Task: estimate the ML-r2SCAN with HSE06 band edges result for Sn on Sb's site in NbRuSb (F-43m) (remark: further charges may be stable).
Answer: (0/-1) CTL above the VBM 0.00 eV

Q: What does ML-HSE give for a ruthenium substitutional on magnesium in Mg2ZnO3 (Cmc21, #36) (remark: further charges may be stable)?
A: The (0/-1) CTL above the VBM is 4.27 eV.

Q: What does ML-r2SCAN+rVV10 with HSE06 band edges give for a nitrogen substitutional on sulfur in Ge2SiS4 (P21/c, #14) (remark: further charges may be stable)?
A: The (0/-1) CTL above the VBM is 0.82 eV.

Q: What does ML-r2SCAN with HSE06 band edges give for a manganese substitutional on germanium in GeO2 (P42/mnm, #136) (remark: further charges may be stable)?
A: The (0/-1) CTL above the VBM is 3.26 eV.

Task: estimate the ML-HSE result for a lithium substitutional on calcium in Ca3HfZr2N6 (C2/m, #12) (remark: further charges may be stable).
Answer: (0/-1) CTL above the VBM 0.00 eV

Q: What does ML-DD-RSH-CAM give for an aluminum substitutional on boron in W4B7N7S8 (P-6, #174) (remark: further charges may be stable)?
A: The (0/-1) CTL above the VBM is 2.12 eV.

Task: estimate the ML-r2SCAN+rVV10 with HSE06 band edges result for antisite aluminum on the barium sublattice in BaAlSbS4 (P21/m, #11) (remark: further charges may be stable).
Answer: (0/-1) CTL above the VBM 1.94 eV

Q: What does ML-HSE give for Pt on Sr's site in SrAlO(BO3) (Ccc2) (remark: further charges may be stable)?
A: The (0/-1) CTL above the VBM is 4.13 eV.

Q: What does ML-HSE give for the silicon vacancy in pabstite (BaSnSi3O9) (remark: further charges may be stable)?
A: The (0/-1) CTL above the VBM is 2.56 eV.

Q: What does ML-r2SCAN with HSE06 band edges give for a fluorine substitutional on oxygen in InVO4 (Cmcm, #63) (remark: further charges may be stable)?
A: The (0/-1) CTL above the VBM is 4.57 eV.

Task: estimate the ML-r2SCAN+rVV10 with HSE06 band edges result for a germanium substitutional on phosphorus in ordered InAs0.75P0.25 (Pmm2, #25) (remark: further charges may be stable).
Answer: (0/-1) CTL above the VBM 0.04 eV

Task: estimate the ML-HSE result for N on O's site in La2Pd2O5 (P42/m) (remark: further charges may be stable).
Answer: (0/-1) CTL above the VBM 1.54 eV